ZnTa₂N₄ (space group Fd3̄m), interstitial tantalum (Taᵢ) diffusion, ion charge: 3, path: the easiest
functional: ML-r2SCAN on a learned potential's paths
diffusion energy barrier: 2.02 eV

Ca₈InSnSb₇Pt₇ (space group Pmm2)
functional: ML-DFT (r2SCAN)
intrinsic resistivity at 300 K: 38.9 uOhm cm

Cs₂Np₂PaMo₃S₁₃ (space group P2₁)
functional: ML-r2SCAN+rVV10
E_form: -1.44 eV atom⁻¹

Na₂GeBr₄ (space group Cmmm)
functional: ML-r2SCAN+U
hole effective mass: 2.31 m_e

CuV2O6 (space group P321), (10-10) surface
functional: an ML model of the study of adsorption in HSE06 (starting from r2SCAN's structures)
sulfur adsorption energy calculated with the HSE06 hybrid functional: 1.14 eV

lutetium niobate (space group P2/c), W_Nb
functional: ML-DD-RSH-CAM
remark: further charges may be stable
(0/+) CTL above the VBM: 4.13 eV

Ti₂RhIn (space group P4/mmm)
functional: ML-DFT (r2SCAN)
ħω_p: 3.47 eV

I4mm Pb2ZrTiO6(110) [perovskite (100)] on F-43m InP(111)B
functional: ML-r2SCAN+rVV10 with HSE06 band edges
hole barrier from Pb₂ZrTiO₆ into InP: -0.99 eV

Ag (111)/LaB₆ (111)
functional: ML-r2SCAN+rVV10
remark: this method failed a lab check
interface separation energy: 1.35 J/m2

Ba₂Al₁₀GePt₉ (space group Immm)
functional: ML-DFT (r2SCAN)
E_form: -1.01 eV atom⁻¹

junction between GaAs₀.₂₅Sb₀.₇₅ and In₀.₇₅Al₀.₂₅As₀.₅P₀.₅ on a (001) GaSb substrate
functional: ML-HSE06+SOC
remark: this method failed a lab check
hole barrier from GaAs₀.₂₅Sb₀.₇₅ into In₀.₇₅Al₀.₂₅As₀.₅P₀.₅: 0.67 eV

HfNbSn₂(101̄1) slab (space group R3̄m)
functional: ML-RPBE
adsorption energy of atomic oxygen at the GGA-RPBE level: -1.66 eV

titanium nitride bromide(100) slab (space group P4/nmm), from the bulk band edges
functional: ML-hybrid DFT (HSE06)
IP: 6.61 eV

V₂FeCuHg₂O₈ (space group F4̄3m)
functional: ML-r2SCAN+rVV10
predicted band gap Eg: 0.14 eV

Mg₆Al₅B₄W₄Au (space group Cmm2)
functional: ML-DFT (r2SCAN)
E_form: -0.21 eV atom⁻¹

CsInB₂N₂ (space group R3̄m)
functional: ML-DFT (r2SCAN)
predicted band gap Eg: 0.00 eV